| Crystal | Method | Remark | Formation energy [eV/atom] |
|---|---|---|---|
| amorphous In45Sn42Ga13 oxide | ML-r2SCAN+rVV10 | a learned potential made the glass | -1.8 |
| germanium-tellurium-selenium glass (21 at.% Ge, 57 at.% Te and 22 at.% Se) | ML-r2SCAN+rVV10 | a learned potential made the glass | 0.0 |
| amorphous Co89Sc5B6 | ML-DFT (r2SCAN) | a learned potential made the glass | 0.1 |
| amorphous Al62Sr18Ba13Ca7 oxynitride with 29% N | ML-r2SCAN+rVV10 | a learned potential made the glass | -2.6 |
| Mg-W-Ti-Y-O glass (cation ratio Mg:W:Ti:Y = 39:31:20:10) | ML-r2SCAN+rVV10 | a learned potential made the glass | -2.8 |
| germanium-silicon-selenium glass (26 at.% Ge, 14 at.% Si and 60 at.% Se) | ML-r2SCAN+rVV10 | a learned potential made the glass | -0.3 |
| Si$_{15.8}$B$_{13.2}$La$_{6.8}$Al$_{6.8}$O$_{28.7}$N$_{28.7}$ glass | ML-r2SCAN+rVV10 | a learned potential made the glass | -2.1 |
| Mg-Zr-P-O glass (cation ratio Mg:Zr:P = 48:29:23) | ML-r2SCAN+rVV10 | a learned potential made the glass | -3.1 |
| P-doped La$_{2}$O$_{3}$ glass (22 cation % P) | ML-r2SCAN+rVV10 | a learned potential made the glass | -3.5 |
| amorphous As54Al31Zn15 oxide | ML-r2SCAN+rVV10 | a learned potential made the glass | -2.1 |
| Zn/Ga-doped SnO$_{2}$ glass (13 cation % Zn and 5 cation % Ga) | ML-r2SCAN+rVV10 | a learned potential made the glass | -1.7 |
| glassy nickel-zirconium-boron (73 at.% Ni, 10 at.% Zr and 17 at.% B) | ML-DFT (r2SCAN) | a learned potential made the glass | -0.2 |
| platinum-zirconium-silicon-boron glass (24 at.% Pt, 7 at.% Zr, 30 at.% Si and 39 at.% B) | ML-DFT (r2SCAN) | a learned potential made the glass | -0.2 |
| germanium-tellurium-selenium-sulfur glass (40 at.% Ge, 7 at.% Te, 31 at.% Se and 22 at.% S) | ML-r2SCAN+rVV10 | a learned potential made the glass | -0.2 |
| glassy lutetium-tungsten-lanthanum (48 at.% Lu, 46 at.% W and 6 at.% La) | ML-DFT (r2SCAN) | a learned potential made the glass | 0.3 |
| B-Nb-O glass (cation ratio B:Nb = 58:42) | ML-r2SCAN+rVV10 | a learned potential made the glass | -2.6 |
| Hf$_{28.9}$Lu$_{5.9}$O$_{61.9}$N$_{3.3}$ glass | ML-r2SCAN+rVV10 | a learned potential made the glass | -3.6 |
| amorphous Fe78Mg16Ta6 | ML-DFT (r2SCAN) | a learned potential made the glass | 0.2 |
| glassy nickel-zirconium-phosphorus (72 at.% Ni, 13 at.% Zr and 15 at.% P) | ML-DFT (r2SCAN) | a learned potential made the glass | -0.4 |
| Zn-Ge-Si-O glass (cation ratio Zn:Ge:Si = 38:32:30) | ML-r2SCAN+rVV10 | a learned potential made the glass | -2.1 |
| glassy nickel-tantalum-hafnium (44 at.% Ni, 31 at.% Ta and 25 at.% Hf) | ML-DFT (r2SCAN) | a learned potential made the glass | -0.2 |
| Hf-Te-Al-O glass (cation ratio Hf:Te:Al = 54:27:19) | ML-r2SCAN+rVV10 | a learned potential made the glass | -2.9 |
| amorphous Sn58Zr22In20 oxide | ML-r2SCAN+rVV10 | a learned potential made the glass | -2.2 |
| Hf-Zr-La-O glass (cation ratio Hf:Zr:La = 68:20:12) | ML-r2SCAN+rVV10 | a learned potential made the glass | -3.7 |